# Properties predicted by machine learning (not first-principles results)

With ML-r²SCAN, we obtain for potassium aluminum sulfide (K4Al3S14) (space group C2/c, No. 15) an energy separation between the two lowest conduction bands of 0.01 eV.

Calculations on germanous oxide (space group Pnma, No. 62) with ML-r2SCAN+rVV10 yield an energy separation between the two lowest conduction bands of 0.31 eV.

With ML-r2SCAN+rVV10, we obtain for BeZnSi2Se5 (space group P-1, No. 2) an energy separation between the two lowest conduction bands of 0.25 eV.

With ML-r2SCAN+rVV10, we obtain for SbAuS2 (space group R-3m, No. 166) an energy separation between the two lowest conduction bands of 1.48 eV.

Calculations on CsBrF2 (space group R-3m, No. 166) with ML-r²SCAN yield an energy separation between the two lowest conduction bands of 3.04 eV.

Calculations on Mg2GaVO6 (space group Fm-3m) with ML-r²SCAN yield an energy separation between the two lowest conduction bands of 0.11 eV.

Calculations on CsH2SeI (space group Pmma, No. 51) with ML-r2SCAN+rVV10 yield an energy separation between the two lowest conduction bands of 0.22 eV.

With ML-r²SCAN, we obtain for rubidium tantalum nitride (RbTaN2) (space group I-42d, No. 122) an energy separation between the two lowest conduction bands of 0.19 eV.

Calculations on C10H12TeN4O4 (space group P-1, No. 2) with ML-r2SCAN+rVV10 yield an energy separation between the two lowest conduction bands of 0.09 eV.

With ML-r2SCAN+rVV10, we obtain for Te10H12WC10O5 (space group P-1, No. 2) an energy separation between the two lowest conduction bands of 0.15 eV.

Calculations on Pr3TaO7 (space group Cmcm) with ML-r²SCAN yield an energy separation between the two lowest conduction bands of 0.07 eV.

Calculations on C6H10Cl2N2 (space group P-1, No. 2) with ML-r2SCAN+rVV10 yield an energy separation between the two lowest conduction bands of 0.11 eV.

With ML-r2SCAN+rVV10, we obtain for Sc2GePbS5 (space group C2/m, No. 12) an energy separation between the two lowest conduction bands of 0.30 eV.

With ML-r2SCAN+rVV10, we obtain for Ba(H2AsO2)2 (space group C2/c) an energy separation between the two lowest conduction bands of 0.09 eV.

With ML-r²SCAN, we obtain for LuSe2SbS9 (space group C2/c, No. 15) an energy separation between the two lowest conduction bands of 0.02 eV.

With ML-r²SCAN, we obtain for Ba2Zn7(AsO4)6 (space group P-3, No. 147) an energy separation between the two lowest conduction bands of 1.72 eV.